Q: What does ML-r2SCAN+rVV10 give for LaGa₂Cs₃Te₆ in C2/c, no. 15?
A: The E_f is -1.16 eV per atom.

Task: estimate the ML-r2SCAN+U result for TiGaSrO₄ in P4₁22, no. 91.
Answer: electron effective mass m* 2.33 m0

Task: estimate the ML-r2SCAN result for the (10-10) surface of USc2 in P6222.
Answer: surface formation energy 1.40 J/m²

Task: estimate the ML-r2SCAN result for the Gd₂LiRbS₄ (111) surface in Cmcm, no. 63.
Answer: ionisation energy 4.84 eV